Within ML-DFT-r2SCAN, Pt7MnGa2 in I4/mmm is found to have a plasmonic quality factor −ε_1/ε_2 at 633 nm of 0.2.
CrCd3P4 in P-1 was studied in ML-r²SCAN+rVV10, where its absolute DOS spin polarization at E_F equals 1 %.
Within ML-r²SCAN+rVV10, C13H6F5ZrO2 in P-1 is found to have an n-type DOS effective mass of 7 m_e.
Ta2SeN2O in Pccm was studied in ML-DFT-r2SCAN, where its lattice vibrational free energy at 50 K equals 63 meV/atom.
V2Cd2Si3Pt4O20 in P21/c was studied in ML-DFT-r2SCAN, where its elastic constant C33 equals 266 GPa.
Within ML-r²SCAN+U, CoNiMoF7 in P-1 is found to have a hole density-of-states effective mass of 14 m_e.
CaSn(SO4)3 in R3c was studied in ML-DFT-HSE06, where its predicted E_gap with SO coupling equals 4.8 eV.
Within ML-DFT-r2SCAN, Zr5Zn4Si4 in I4/m is found to have a K/μ of 1.6.
Y8Al23Pd14Pt5 in I4/mmm was studied in ML-DFT-r2SCAN (remark: probably metallic, and in good metals electrons carry most of the heat), where its κ_min equals 0.9 W/m-K.
Au(SO3)(OH) in Pbcn was studied in ML-DFT-r2SCAN, where its CB1–CB2 separation equals 0.1 eV.
Within ML-r²SCAN+U, ZnFeS(PS4) in Cc is found to have a hole effective mass along the c axis of 2.8 m_e.
NaCoF4 in P21/c was studied in ML-r²SCAN+U, where its mean-field critical temperature equals 277 K.